Zn2HfF8 in C2/m by ML-r²SCAN => Debye temperature 312 K
SbWB2 in Amm2, #38 by ML-r²SCAN => Debye temperature 425 K
Pt2PAs in Pmc21, #26 by ML-r²SCAN => Debye temperature 279 K
La5As2O10Cl in C2/m by ML-r²SCAN => Debye temperature 322 K
Mg16Cr2InPd6Au3 in R-3m by ML-r²SCAN => Debye temperature 307 K
Ba5Ho8Ca4O21 in I4/m, #87 by ML-r2SCAN+U => Debye temperature 394 K
ZrIn3 in I4/mmm by ML-r²SCAN => Debye temperature 300 K
Ge2H6ClCuSe in P-1, #2 by ML-r2SCAN+rVV10 => Debye temperature 188 K
ZnZr9In2 in P-3m1 by ML-r²SCAN => Debye temperature 305 K
AgScTe2 in P3m1, #156 by ML-r2SCAN+rVV10 => Debye temperature 170 K
Ni3TiSb2(PO4)6 in R3, #146 by ML-r2SCAN+U => Debye temperature 504 K
LiTaMo2O6 in R3, #146 by ML-r2SCAN+U => Debye temperature 446 K
Ag2InSbS4 in P1, #1 by ML-r²SCAN => Debye temperature 187 K
Ge4Cu2Al3 in C2/m, #12 by ML-r²SCAN => Debye temperature 343 K
Hf2Ta2MnZn7 in R32, #155 by ML-r²SCAN => Debye temperature 347 K
La2FeAu in Fm-3m, #225 by ML-r²SCAN => Debye temperature 158 K
Hf3Ru2Zn in P4/mmm, #123 by ML-r²SCAN => Debye temperature 343 K
Zr3N in R-3c, #167 by ML-r²SCAN => Debye temperature 407 K
Ge2CrBr in P4mm, #99 by ML-r²SCAN => Debye temperature 243 K
PdNi2 in I4/mmm by ML-r²SCAN => Debye temperature 409 K
WAl2 in I41/amd, #141 by ML-r²SCAN => Debye temperature 473 K
W3Ni3N in Fd-3m by ML-r²SCAN => Debye temperature 463 K
Y3Mg in Immm by ML-r²SCAN => Debye temperature 264 K
Hf7MgCr3In6Rh5 in P3m1, #156 by ML-r²SCAN => Debye temperature 303 K
Ti12CuGa3 in P4/mmm, #123 by ML-r²SCAN => Debye temperature 431 K
Ti2In2N21O45 in P-1 by ML-r2SCAN+U => Debye temperature 265 K
RbY18Au38 in P4/mmm, #123 by ML-r²SCAN => Debye temperature 186 K
CaPd3As in P4/nmm, #129 by ML-r²SCAN => Debye temperature 275 K
CuZn2InS4 in Pmn21 by ML-r²SCAN => Debye temperature 326 K
Cd8SbAs7 in F-43m by ML-r2SCAN+rVV10 => Debye temperature 196 K
LuPtZnNiO6 in Pc by ML-r2SCAN+U => Debye temperature 397 K
BaYMn2Ni4P4 in C2 by ML-r²SCAN => Debye temperature 394 K